Machine-learning estimates, not calculations

{"compound": "monoclinic ZrO2", "system": "Te occupying one O site and C occupying one O site on neighbouring sites", "method": "estimated HSE06", "binding energy (positive if they attract) (C_O(0) + Te_O(0) → C_O–Te_O(0)) [eV]": 1.93}